Rough figures, taken from calculations and perturbed at random

With approximate HSE06, we obtain for O_i migration in germanium (neutral) (remark: At the highest saddle the closed shell isn't the lowest electronic state) a migration barrier (in all three dimensions) of 2.31 eV.
Calculations on He_i migration in silicon (neutral) with approximate r2SCAN yield a migration barrier (in all three dimensions) of 0.67 eV.
Calculations on Sn migration by the vacancy mechanism in GaN [P63mc] (wurtzite, on Ga's site, paired with a vacancy of Ga, charge -2) with approximate r2SCAN yield a migration barrier (within the (0 0 1) plane) of 2.36 eV.
With approximate HSE06, we obtain for migration of the S_As–V_As pair in zinc-blende boron arsenide [F-43m] (neutral) (remark: In r2SCAN the search met a form with two or more host atoms on other elements' sites, 4.0 eV under the path's top; The program warned of excitonic_instability at the lowest form or on the highest hop, so an electronic state may not be the lowest; At the highest saddle the closed shell isn't the lowest electronic state) a migration barrier (in all three dimensions) of 6.79 eV.
With approximate r2SCAN, we obtain for migration of the S_O–V_O pair in monoclinic zirconia [P21/c] (+2 charge state) a migration barrier (within the (1 0 0) plane) of 2.34 eV.
Calculations on F_i migration in indium phosphide (-1 charge state) with approximate HSE06 yield a migration barrier (in all three dimensions) of 1.12 eV.
Calculations on As_i migration in rutile tin dioxide [P42/mnm] (+5 charge state) with approximate HSE06 yield a migration barrier (along [0 0 1]) of 1.18 eV.
Calculations on Zr_i migration in zinc-blende boron nitride [F-43m] (+4 charge state) with approximate r2SCAN (remark: In r2SCAN a form with the displaced host atom further from the guest, or the host further rearranged, lies up to 0.6 eV below the lowest compact form) yield a migration barrier (in all three dimensions) of 3.27 eV.
Calculations on Zr_i migration in polar orthorhombic hafnium oxide [Pca21] (+4 charge state) with approximate r2SCAN (remark: r2SCAN's barrier changed by +0.48 eV from the smaller supercell to the larger, so it may not be converged in the cell's size) yield a migration barrier (along [0 0 1]) of 3.21 eV.
With approximate r2SCAN, we obtain for Br_i migration in aluminum nitride (+1 charge state) (remark: In r2SCAN another form that isn't compact lies up to 0.2 eV below the one that the barrier counts from) a migration barrier (in all three dimensions) of 1.07 eV.
Calculations on interstitial vanadium diffusion in aluminum arsenide (+2 charge state, unpaired electrons: 3) with approximate HSE06 yield a migration barrier (in all three dimensions) of 1.46 eV.
Calculations on S_i migration in β-gallium oxide [C2/m] (neutral) with approximate r2SCAN yield a migration barrier (along [0 1 0]) of 0.32 eV.
Calculations on interstitial vanadium diffusion in θ-alumina [C2/m] (+3 charge state, unpaired electrons: 2) with approximate r2SCAN yield a migration barrier (along [0 1 0]) of 0.42 eV.
Calculations on Sc migration by the vacancy mechanism in ZnTe [F-43m] (zinc-blende, on Zn's site, paired with a vacancy of Zn, charge -1) with approximate r2SCAN yield a migration barrier (in all three dimensions) of 1.01 eV.
With approximate HSE06, we obtain for Si_i migration in tetragonal tin monoxide [P4/nmm] (+2 charge state) (remark: r2SCAN's barrier changed by +0.76 eV from the smaller supercell to the larger, so it may not be converged in the cell's size; The r2SCAN search in 216 sites also met a path whose top is at only about 1.3 eV) a migration barrier (within the (0 0 1) plane) of 1.97 eV.
With approximate r2SCAN, we obtain for migration of the In_Ti–V_Ti pair in anatase titanium dioxide [I41/amd] (-5 charge state) (remark: The guest and the vacancy have formal charges of one sign, so they may repel, and be kept together only by the definition) a migration barrier (along [0 1 0]) of 1.86 eV.
Calculations on Zr migration by the interstitial mechanism in ZnO [P63mc] (wurtzite, charge +4) with approximate r2SCAN (remark: In r2SCAN another form that isn't compact lies up to 0.4 eV below the one that the barrier counts from) yield a migration barrier (within the (0 0 1) plane) of 1.96 eV.
With approximate HSE06, we obtain for Cl migration by the interstitial mechanism in SiC [P63mc] (4H, charge -1) a migration barrier (within the (0 0 1) plane) of 1.17 eV.
Calculations on As_i migration in ordered ferroelectric HZO [Pc] (+5 charge state) with approximate r2SCAN yield a migration barrier (along [1 0 0]) of 2.63 eV.
Calculations on migration of the Hf_Ga–V_Ga pair in gallium phosphide (-2 charge state) with approximate HSE06 yield a migration barrier (in all three dimensions) of 2.18 eV.
Calculations on O_i migration in diamond-cubic carbon [Fd-3m] (neutral) with approximate r2SCAN yield a migration barrier (in all three dimensions) of 2.85 eV.
Calculations on Sb_i migration in gallium arsenide (+1 charge state) with approximate HSE06 yield a migration barrier (in all three dimensions) of 0.97 eV.
With approximate r2SCAN, we obtain for C migration by the vacancy mechanism in MgO [Fm-3m] (rock-salt, on O's site, paired with a vacancy of O, charge 0, unpaired electrons: 2) (remark: If the spin changes on the way, to 0 unpaired electrons, the barrier in r2SCAN could be as low as 3.45 eV; If the spin changes on the way, to 0 unpaired electrons, the barrier in HSE06 could be as low as 3.22 eV) a migration barrier (in all three dimensions) of 4.48 eV.
Calculations on La_i migration in tetragonal strontium titanate [I4/mcm] (+3 charge state) with approximate r2SCAN (remark: In r2SCAN a form with the displaced host atom further from the guest, or the host further rearranged, lies up to 0.8 eV below the lowest compact form) yield a migration barrier (in all three dimensions) of 1.47 eV.